Machine-learning estimates, not calculations

Hf(10-10) on Ba<sub>2</sub>PbO<sub>4</sub>(001) by ML-estimated r2SCAN+rVV10 (remark: this method failed a lab check: work of separation) → work of separation 3.11 J/m²
LiI(110) on BaPbO<sub>3</sub>(121) by ML-estimated r2SCAN+rVV10 → work of separation 0.76 J/m²